# A fitted model's guesses for real and hypothetical materials (not simulated directly)

## Fe2Hg3Mn2Rh5 in I-4m2, No. 119
ML-DFT-r2SCAN results
plasma frequency ω_p: 3.36 eV

## CoCuF12Pd4 in P-1, No. 2
ML-DFT-HSE06 results
estimated energy band gap: 2.44 eV

## Cu5Ge20K9Rb6 in P-1, No. 2
ML-DFT-r2SCAN results
remark: without LO-TO splitting
highest Γ-point phonon frequency: 302 cm⁻¹

## GdKS8W2 in Pbcn, No. 60
ML-DFT-r2SCAN results
B_0: 20.4 GPa

## H10C8S2N4O in P-1, No. 2
ML-r2SCAN+rVV10 results
effective mass of holes: 6.3 m_e

## non-crystalline Sb–Se (12 at.% Sb and 88 at.% Se)
an ML model of a learned potential results
ρ: 4.46 g cm⁻³

## Cr2Cu6MoO26U4 in Imm2, No. 44
ML-r2SCAN+U results
estimated energy band gap: 0.84 eV

## Cu2InIr2 in P4/mbm, No. 127
ML-DFT-r2SCAN results
elastic shear modulus: 65 GPa